Machine-learning estimates for possibly hypothetical materials (not calculations):

ML-HSE06 with spin–orbit coupling predicts that the InGaAs (62.5% In)/InAlAs (37.5% In) interface, pseudomorphic on MgSe(001) (remark: this method failed a lab check) has a VBM of In$_{0.625}$Ga$_{0.375}$As relative to In$_{0.375}$Al$_{0.625}$As of 0.3 eV.

ML-HSE06 with spin–orbit coupling predicts that In0.5625Al0.4375P/Zn0.8125Cd0.1875S0.5625Se0.4375 on GaAs(110) (remark: this method failed a lab check) has a VBM of In$_{0.5625}$Al$_{0.4375}$P relative to Zn$_{0.8125}$Cd$_{0.1875}$S$_{0.5625}$Se$_{0.4375}$ of 0.6 eV.

ML-HSE06 with spin–orbit coupling predicts that the zinc telluride/indium phosphide interface, pseudomorphic on Hg$_{0.25}$Mg$_{0.75}$Se(001) (remark: this method failed a lab check) has a VBM of ZnTe relative to InP of 0.4 eV.

ML-HSE06 with spin–orbit coupling gives the aluminum antimonide/GaAsSb (68.75% Sb) interface, pseudomorphic on In$_{0.75}$Al$_{0.25}$As(001) (remark: this method failed a lab check) a VBM of AlSb relative to GaAs$_{0.3125}$Sb$_{0.6875}$ of -0.2 eV.

ML-HSE06 with spin–orbit coupling predicts that Al0.875Ga0.125As0.0625Sb0.9375/In0.125Ga0.875As0.125Sb0.875 on GaSb(001) (remark: this method failed a lab check) has a VBM of Al$_{0.875}$Ga$_{0.125}$As$_{0.0625}$Sb$_{0.9375}$ relative to In$_{0.125}$Ga$_{0.875}$As$_{0.125}$Sb$_{0.875}$ of -0.4 eV.

ML-HSE06 with spin–orbit coupling gives the In$_{0.875}$Al$_{0.125}$As$_{0.1875}$P$_{0.8125}$/Hg$_{0.125}$Cd$_{0.8125}$Mg$_{0.0625}$S$_{0.4375}$Se$_{0.5625}$ interface, pseudomorphic on InP(001) (remark: this method failed a lab check) a VBM of In$_{0.875}$Al$_{0.125}$As$_{0.1875}$P$_{0.8125}$ relative to Hg$_{0.125}$Cd$_{0.8125}$Mg$_{0.0625}$S$_{0.4375}$Se$_{0.5625}$ of 0.5 eV.

ML-HSE06 with spin–orbit coupling gives the Al$_{0.3125}$Ga$_{0.6875}$As$_{0.75}$Sb$_{0.25}$/aluminum phosphide interface, pseudomorphic on In$_{0.75}$Al$_{0.25}$As(001) (remark: this method failed a lab check) a VBM of Al$_{0.3125}$Ga$_{0.6875}$As$_{0.75}$Sb$_{0.25}$ relative to AlP of 0.7 eV.

ML-HSE06 with spin–orbit coupling gives the gallium arsenide/magnesium selenide interface, pseudomorphic on GaAs(001) (remark: this method failed a lab check) a VBM of GaAs relative to MgSe of 1.8 eV.

ML-HSE06 with spin–orbit coupling gives the ZnMgSe (43.75% Zn)/MgSSe (56.25% Se) interface, pseudomorphic on InP(001) (remark: this method failed a lab check) a VBM of Zn$_{0.4375}$Mg$_{0.5625}$Se relative to MgS$_{0.4375}$Se$_{0.5625}$ of 0.6 eV.

ML-HSE06 with spin–orbit coupling gives the ZnCdSe (31.25% Zn)/aluminum arsenide interface, pseudomorphic on In$_{0.15}$Ga$_{0.85}$As(001) (remark: this method failed a lab check) a VBM of Zn$_{0.3125}$Cd$_{0.6875}$Se relative to AlAs of -0.3 eV.

ML-HSE06 with spin–orbit coupling gives the InGaAs (37.5% In)/In$_{0.4375}$Al$_{0.5625}$As$_{0.375}$P$_{0.625}$ interface, pseudomorphic on InP(001) (remark: this method failed a lab check) a VBM of In$_{0.375}$Ga$_{0.625}$As relative to In$_{0.4375}$Al$_{0.5625}$As$_{0.375}$P$_{0.625}$ of 0.5 eV.

ML-HSE06 with spin–orbit coupling gives the InGaP (50% In)/InAlP (93.75% In) interface, pseudomorphic on InP(001) (remark: this method failed a lab check) a VBM of In$_{0.5}$Ga$_{0.5}$P relative to In$_{0.9375}$Al$_{0.0625}$P of 0.2 eV.

ML-HSE06 with spin–orbit coupling predicts that the SiGe (28.125% Ge)/SiGe (50% Ge) interface, pseudomorphic on Ge(001) (remark: this method failed a lab check) has a VBM of Si$_{0.71875}$Ge$_{0.28125}$ relative to Si$_{0.5}$Ge$_{0.5}$ of -0.1 eV.

ML-HSE06 with spin–orbit coupling predicts that the indium arsenide/In$_{0.4375}$Ga$_{0.5625}$As$_{0.875}$P$_{0.125}$ interface, pseudomorphic on InP(001) (remark: this method failed a lab check) has a VBM of InAs relative to In$_{0.4375}$Ga$_{0.5625}$As$_{0.875}$P$_{0.125}$ of 0.1 eV.

ML-HSE06 with spin–orbit coupling predicts that In0.4375Al0.5625As0.4375P0.5625/In0.375Al0.25Ga0.375As0.5625P0.4375 on GaAs(110) (remark: this method failed a lab check) has a VBM of In$_{0.4375}$Al$_{0.5625}$As$_{0.4375}$P$_{0.5625}$ relative to In$_{0.375}$Al$_{0.25}$Ga$_{0.375}$As$_{0.5625}$P$_{0.4375}$ of -0.2 eV.

ML-HSE06 with spin–orbit coupling predicts that the InAlP (81.25% In)/Hg$_{0.375}$Cd$_{0.625}$S$_{0.875}$Te$_{0.125}$ interface, pseudomorphic on InP(001) (remark: this method failed a lab check) has a VBM of In$_{0.8125}$Al$_{0.1875}$P relative to Hg$_{0.375}$Cd$_{0.625}$S$_{0.875}$Te$_{0.125}$ of 0.2 eV.

ML-HSE06 with spin–orbit coupling gives the In$_{0.1875}$Ga$_{0.8125}$As$_{0.25}$Sb$_{0.75}$/InGaAs (43.75% In) interface, pseudomorphic on InP(001) (remark: this method failed a lab check) a VBM of In$_{0.1875}$Ga$_{0.8125}$As$_{0.25}$Sb$_{0.75}$ relative to In$_{0.4375}$Ga$_{0.5625}$As of 0.7 eV.

ML-HSE06 with spin–orbit coupling predicts that the Si$_{0.25}$Ge$_{0.6875}$Sn$_{0.0625}$/SiSn (9.375% Sn) interface, pseudomorphic on Si(001) (remark: this method failed a lab check) has a VBM of Si$_{0.25}$Ge$_{0.6875}$Sn$_{0.0625}$ relative to Si$_{0.90625}$Sn$_{0.09375}$ of 0.6 eV.

ML-HSE06 with spin–orbit coupling predicts that the AlAsSb (68.75% Sb)/aluminum arsenide interface, pseudomorphic on GaSb(110) (remark: this method failed a lab check) has a VBM of AlAs$_{0.3125}$Sb$_{0.6875}$ relative to AlAs of 0.3 eV.

ML-HSE06 with spin–orbit coupling predicts that GaSb/Al0.25Ga0.75As0.25Sb0.75 on GaSb(110) (remark: this method failed a lab check) has a VBM of GaSb relative to Al$_{0.25}$Ga$_{0.75}$As$_{0.25}$Sb$_{0.75}$ of 0.2 eV.

ML-HSE06 with spin–orbit coupling predicts that the InGaAs (56.25% In)/AlAsSb (43.75% Sb) interface, pseudomorphic on GaSb(001) (remark: this method failed a lab check) has a VBM of In$_{0.5625}$Ga$_{0.4375}$As relative to AlAs$_{0.5625}$Sb$_{0.4375}$ of 0.1 eV.

ML-HSE06 with spin–orbit coupling gives the InAsP (31.25% P)/AlAsSb (31.25% Sb) interface, pseudomorphic on GaSb(001) (remark: this method failed a lab check) a VBM of InAs$_{0.6875}$P$_{0.3125}$ relative to AlAs$_{0.6875}$Sb$_{0.3125}$ of -0.1 eV.

ML-HSE06 with spin–orbit coupling predicts that the zinc telluride/MgSeTe (18.75% Te) interface, pseudomorphic on Zn$_{0.1875}$Cd$_{0.8125}$Te(001) (remark: this method failed a lab check) has a VBM of ZnTe relative to MgSe$_{0.8125}$Te$_{0.1875}$ of 1.1 eV.

ML-HSE06 with spin–orbit coupling gives the SiSn (9.375% Sn)/SiGe (43.75% Ge) interface, pseudomorphic on Si$_{0.03125}$Ge$_{0.84375}$Sn$_{0.125}$(001) (remark: this method failed a lab check) a VBM of Si$_{0.90625}$Sn$_{0.09375}$ relative to Si$_{0.5625}$Ge$_{0.4375}$ of -0.1 eV.